Machine-learning estimates for known or invented materials (not calculations):

According to ML-r²SCAN, orthorhombic CoPtScY [Amm2] has a plasma frequency of 2.5 eV.